Estimated by a model fitted to DFT

| Crystal | Functional | Ideal work of separation [J/m^2] |
|---|---|---|
| cubic ZrN(100) on L10 NbIr(101) | surrogate r2SCAN+rVV10 | 2.88 |